Output of a DFT surrogate for known or invented materials:

With ML-DFT-r2SCAN, we obtain for crystalline WVN2 on an amorphous Al2O3 substrate (remark: a learned potential made the glass; this method failed a lab check) an effective gate work function φ_m,eff of 3.82 eV.
Calculations on AlRh on amorphous HfSiO4 with ML-DFT-r2SCAN (remark: a learned potential made the glass; this method failed a lab check) yield an effective gate work function φ_m,eff of 4.37 eV.
Calculations on Ga3Zr on an amorphous ZrO2 substrate, interfacial oxygen 7 nm⁻² with ML-DFT-r2SCAN (remark: a learned potential made the glass; this method failed a lab check) yield an effective gate work function φ_m,eff of 4.08 eV.
With ML-DFT-r2SCAN, we obtain for GaSr on amorphous SiO2 (remark: a learned potential made the glass; this method failed a lab check) an effective gate work function φ_m,eff of 2.87 eV.
Calculations on largely disordered Hf3Cr on an amorphous Al2O3 substrate with ML-DFT-r2SCAN (remark: a learned potential made the glass; this method failed a lab check) yield an effective gate work function φ_m,eff of 3.57 eV.
Calculations on Fe3Cr on an amorphous Al2O3 substrate with ML-DFT-r2SCAN (remark: a learned potential made the glass; this method failed a lab check) yield an effective gate work function φ_m,eff of 4.30 eV.
With ML-DFT-r2SCAN, we obtain for Zr3Si on an amorphous SiO2 substrate (remark: a learned potential made the glass; this method failed a lab check) an effective gate work function φ_m,eff of 3.70 eV.
Calculations on W3Sr on an amorphous ZrO2 substrate with ML-DFT-r2SCAN (remark: a learned potential made the glass; this method failed a lab check) yield an effective gate work function φ_m,eff of 3.53 eV.
With ML-DFT-r2SCAN, we obtain for Sb3Be on an amorphous HfO2 substrate, interfacial oxygen 2 nm⁻² (remark: a learned potential made the glass; this method failed a lab check) an effective gate work function φ_m,eff of 4.13 eV.
With ML-DFT-r2SCAN, we obtain for SrTi on an amorphous Al2O3 substrate, interfacial oxygen 2 nm⁻² (remark: a learned potential made the glass; this method failed a lab check) an effective gate work function φ_m,eff of 3.18 eV.
Calculations on crystalline Re on an amorphous HfO2 substrate with ML-DFT-r2SCAN (remark: a learned potential made the glass; this method failed a lab check) yield an effective gate work function φ_m,eff of 4.34 eV.
Calculations on crystalline IrTiC2 on an amorphous ZrO2 substrate, interfacial oxygen 4.5 nm⁻² with ML-DFT-r2SCAN (remark: a learned potential made the glass; this method failed a lab check) yield an effective gate work function φ_m,eff of 3.99 eV.